Estimated by a model fitted to DFT

Crystal  Symmetry  System  Theory  Result
m-HfO2  -  B_Hf substitution next to a F atom at an interstitial site  ML-HSE06  energy released by the reaction B_Hf(-1) + F_i(-1) → B_Hf–F_i(-2) 0.47 eV
hafnon, HfSiO4  -  V_Hf vacancy beside Zr substituting for Hf  ML-predicted HSE06  binding energy (positive if they attract) (Zr_Hf(0) + v_Hf(+1) → Zr_Hf–v_Hf(+1)) 0.02 eV
zinc-blende GaP  -  substitutional iodine on the phosphorus sublattice paired with a hydrogen atom at an interstitial site  estimated HSE06  complex binding energy, I_P(+2) + H_i(-1) → I_P–H_i(+1) 1.34 eV
In0.5Ga0.5As, with In and Ga in alternate (001) planes (the real alloy is mostly random)  -  F on As's site next to Si on In's site  ML-estimated HSE06  complex binding energy, F_As(0) + Si_In(+1) → F_As–Si_In(+1) 0.52 eV
β-Ga2O3  -  Fe_Ga-Fe_Ga pair  surrogate HSE06  binding energy evaluated at the conduction band's bottom -0.33 eV
hexagonal BN  -  complex of Mg substituting for B and the vanadium interstitial  ML-predicted DFT-HSE06  complex binding energy (Mg_B[0] + vanadium_i[+2] → (Mg_B–vanadium_i)[+2], > 0 is attractive) 2.01 eV
diamond-cubic Ge  Fd-3m  nearest-neighbour configuration of C at a site normally held by Ge and a single Ni interstitial  estimated HSE06  binding energy for E_F pinned at the valence band's top 0.21 eV
cuprite Cu2O  -  interstitial H next to Ga at a site normally held by Cu  ML-estimated HSE06  binding energy when E_F lies at the conduction band's bottom -0.55 eV
cubic Y2O3  -  Fe-on-Y substitution immediately neighbouring Si occupying one Y site  ML-predicted HSE06  pair binding energy (Fe_Y(-1) + Si_Y(-1) → Fe_Y–Si_Y(-2)) 0.45 eV
wurtzite GaN  -  Ba_Ga-K_i complex  ML-estimated HSE06  binding energy (positive if they attract) (Fermi level at the conduction band's bottom) 0.72 eV
rutile SnO2  -  B on the Sn site paired with Ta replacing a Sn atom  estimated HSE06  fixed-charge binding energy (q = +1) 0.36 eV
bulk 2H-MoS2  -  Cr_i defect paired with an interstitial Cr atom at nearest-neighbour distance  surrogate HSE06  reaction energy gain for Cr_i(+1) + Cr_i(+1) → Cr_i–Cr_i(+2) 0.43 eV